Estimates from a network trained on simulations for real and hypothetical materials (not simulated directly)

tetragonal Mg2AgAu3 (space group P4/mmm) by ML-r²SCAN → interband ε_2 at 3 eV 3.26
YZn (space group Pnma) by ML-r²SCAN → C33 97 GPa
tetragonal YAl8 (space group I4/mmm) by ML-r²SCAN → unscreened plasma energy (minimum over polarisation directions) 5.83 eV
rhombohedral Sr7Sn(BO3)6 (space group R-3), (11-26) face by ML-r²SCAN → filled surface-state level above E_v 1.15 eV
hexagonal V3Rh4Ge2 (space group P-62m) by ML-r²SCAN → mean acoustic wave velocity 3.42 km s⁻¹
tetragonal Y6Th3Zr4Ru9Rh (space group P4/mmm) by ML-r²SCAN → lowest-energy plasmon 11.9 eV
tetragonal Cr4PtSiAs2 (space group I4/mcm) by ML-r²SCAN → R(450 nm) 45.0 %
monoclinic Rb12NpCo10F36 (space group P2/c), T = 300 K by ML-r2SCAN+U → thermal diffusivity due to phonons 0.49 mm²/s
orthorhombic Y2Ag5Al5 (space group Amm2) by ML-r²SCAN → ρ × λ (worst axis) 28.8 ×10⁻¹⁶ Ω m²
monoclinic InSnO3 (space group C2/m) by ML-r2SCAN+rVV10 and r2SCAN → E_b (electron polaron) 67 meV
YCoAl (space group Imma) by ML-r²SCAN → volume-normalised absorption cross-section of a small spherical particle in water over 400–700 nm 16.6 μm²/μm³
trigonal BaMg2Sb2(0001)/cubic antiperovskite Na3OCl(110) interface by ML-r2SCAN+rVV10 → shortest interatomic distance across the interface 1.93 angstrom